Surrogate-model predictions

Q: What does ML-predicted r²SCAN+rVV10 give for orthorhombic Ni2Si(001) on a tetragonal Pd4S(100) substrate?
A: The ideal work of separation is 4.22 J/m^2.

Q: What does ML-predicted r²SCAN+rVV10 give for Cu3Au-type HfIr3(111) on a pyrite-type PdSb2(100) substrate?
A: The ideal work of separation is 2.54 J/m^2.

Task: estimate the ML-predicted r²SCAN+rVV10 result for Fm-3m Rb2PbCl6(111) on R-3m KDyS2(0001).
Answer: ideal work of separation 0.52 J/m^2

Task: estimate the ML-predicted r²SCAN+rVV10 result for Pnma TiSi(001) on C2/m Nb2Se(001).
Answer: ideal work of separation 1.58 J/m^2